Machine-learning estimates for known or invented materials (not simulated directly):

When the V(110)/B-terminated TiB₂(0001) interface is calculated with ML-r2SCAN+rVV10 (remark: this method failed a lab check), the work of separation is 6.59 J/m².

When HfTaGa₈ (P4/nmm) is calculated with ML-r2SCAN, the bulk modulus is 105 GPa.